formula, space group, case, theory, remark, result
cubic KMnF3(111) deposited on cubic ZrO2(111), -, -, ML-r²SCAN+rVV10 with HSE06 band edges, -, valence offset (film less substrate) 1.1 eV
Ti3Rh5/Ga2AsSb(110) metal-semiconductor junction, -, -, ML-r²SCAN with HSE06 band edges, this method failed a lab check, electron barrier 0.1 eV
SiC, R3m, "interstitial Li, in the growth that favours it most", ML-r²SCAN with HSE06 band edges, further charges may be stable, formation energy with Fermi level in mid gap 1.2 eV
"melt-quenched amorphous SiScOxNy (Si:Sc = 94:6, O:N = 86:14)", -, -, ML-r2SCAN, a learned potential made the glass, estimated gap with tail states 3.7 eV
CuCs2P2, Cmcm, -, ML-r2SCAN, -, mean lattice thermal conductivity with one isotope of each element at 300 K by the Boltzmann equation in r2SCAN 0.6 W/(m K)
KB4O6, R-3, "(3-2-12) slab, from the bulk band edges", ML-HSE06, -, ionization energy 6.4 eV
CeNa2Rb2S4, C2/m, -, ML-r²SCAN+rVV10, -, hole mass 2.9 m_e
GaRb4K2BP4, R-3, temperature: 300, ML-r²SCAN+rVV10, -, mean lattice thermal conductivity with one isotope of each element at 300 K by the Boltzmann equation in r2SCAN 0.6 W/(m K)
melt-quenched amorphous Hf0.75Ta0.14Bi0.11O2.015, -, -, ML-r²SCAN+rVV10, a learned potential made the glass, density 9.2 g/cm³
Au3Ce3Sb4, I-43d, -, ML-r²SCAN and r²SCAN+rVV10, -, static dielectric constant 31
Sc4Ag3O8, R-3m, (0001) slab, ML-r2SCAN, -, work function 5.1 eV
junction between β-Al0.75In0.5Ga0.75O3 and β-(Al0.75In0.25)2O3 grown on β-Al0.5In0.5GaO3(−201), -, -, an ML model of a dielectric-dependent hybrid+SOC, this method failed a lab check, electron barrier from the first layer into the second 0.7 eV
Pd3IrGe, Cmcm, -, ML-r2SCAN, -, plasma frequency 3.9 eV
Y3As2Se, Immm, (1 0 3) slab, ML-r2SCAN, -, work function 3.0 eV
Cd3PI3, I4_132, "(3 1 0) slab, from the bulk band edges", ML-HSE06, -, ionization energy 6.4 eV
melt-quenched amorphous Al0.57Ge0.36Zr0.07O1.715, -, -, ML-r²SCAN+rVV10, a learned potential made the glass, Young's modulus 122 GPa